Machine-learning estimates for materials that may not exist

With ML-DFT (r2SCAN), we obtain for CePtSb (F-43m) a mean κ_lat at room temperature with no phonon–isotope scattering (r2SCAN phonon BTE) of 2.3 W/(m·K).
Calculations on Sr8Ca4Sb6O3 (I-42d) (temperature: 300) with ML-DFT (r2SCAN) yield a mean κ_lat at room temperature with no phonon–isotope scattering (r2SCAN phonon BTE) of 1.6 W/(m·K).
With ML-DFT (r2SCAN), we obtain for LiBa2CaHf3TaO12 (P1) (temperature: 300) a mean κ_lat at room temperature with no phonon–isotope scattering (r2SCAN phonon BTE) of 1.7 W/(m·K).
With ML-DFT (r2SCAN), we obtain for CdZnGa3As3S2 (Cm) (T = 300 K) a lattice thermal conductivity κ_pure of isotopically pure material of 11 W/(m·K).
With ML-DFT (r2SCAN), we obtain for NaSbTeO6 (Imma) (at 300 K) a lattice thermal conductivity κ_pure of isotopically pure material of 5 W/(m·K).
Calculations on Y2O2(SeO4) (C2/c) (T = 300 K) with ML-DFT (r2SCAN) yield a lattice thermal conductivity κ_pure of isotopically pure material of 4 W/(m·K).
Calculations on Rb3CuO2F2 (Pbam) (at 300 K) with ML-DFT (r2SCAN) yield a lattice thermal conductivity κ_pure of isotopically pure material of 1.4 W/(m·K).
Calculations on K2Na2LiSb7P7H (P2_12_12_1) (T = 300 K) with ML-r2SCAN+rVV10 yield a lattice thermal conductivity κ_pure of isotopically pure material of 0.4 W/(m·K).
With ML-DFT (r2SCAN), we obtain for Ag2Ga2TeS3 (C2) a mean κ_lat at room temperature with no phonon–isotope scattering (r2SCAN phonon BTE) of 0.7 W/(m·K).
Calculations on Mn2Ni3OF9 (I-4m2) (T = 300 K) with ML-r2SCAN+U yield a lattice thermal conductivity κ_pure of isotopically pure material of 6 W/(m·K).
Calculations on Rb2Hf3OF12 (Pmna) (T = 300 K) with ML-DFT (r2SCAN) yield a lattice thermal conductivity κ_pure of isotopically pure material of 1.2 W/(m·K).
With ML-DFT (r2SCAN), we obtain for SrMg2F6 (P-31m) (at 300 K) a lattice thermal conductivity κ_pure of isotopically pure material of 6 W/(m·K).